Rough figures, taken from calculations and perturbed at random

[approximate HSE06] monoclinic hafnium(IV) oxide (space group P2₁/c, #14), Al_{Hf}-Cuᵢ complex (remark: the host may rearrange around Al_Hf(+1)): binding energy of the complex (energy cost of separating the pair) for Fermi level at the host's own trapped hole's level = 0.9 eV